Estimated by a model fitted to DFT

Crystal  Space group  System  Functional  Remark  Result
HfZrO4  Pc  I on O's site next to W on Hf's site, an ordered alloy  ML-predicted HSE06  shallow levels aren't counted  charge transition level (+3/+2) below the conduction band minimum 2.69 eV
4H-SiC  P63mc  1NN complex of the Be-on-Si substitution with Ga at a site normally held by C  estimated HSE06  shallow levels aren't counted  transition level below conduction band (-1/-2) 1.05 eV
wurtzite GaN  -  O at a site normally held by N and the Ga_i defect on neighbouring sites  ML-estimated HSE06  shallow levels aren't counted  charge transition level (+4/+2) below the conduction band minimum 2 eV
wurtzite ZnO  -  Ni_Zn substitutional defect in the first coordination shell of an extra N atom between lattice sites  estimated HSE06  shallow levels aren't counted  +1/0 level below the conduction band minimum 1.41 eV